Learned estimates of DFT results for materials that may not exist (not calculations).

compound, symmetry, functional, predicted E_gap [eV]
RuRb₄O₆, R-3c, ML-HSE06, 1.94
KAl₃Se₂O₆F₆, P6₃mc, ML-DD-r2SCANH with spin-orbit coupling, 9.42
Zn15Cd5S12O8, I-42m, ML-HSE06 with spin-orbit coupling, 2.13
P18H18N4O6, P1, ML-HSE06, 3.68
BeMg₈P₆, P6₃/mcm, ML-HSE06, 1.81
C₂₀H₁₅NO, P-1, ML-DD-r2SCANH with spin-orbit coupling, 4.33
YbFr₂Br₂Cl₂, P4/n, ML-HSE06, 2.85
Cd₂Bi₆Te₄Se₂S₅, P-3m1, ML-HSE06, 0.92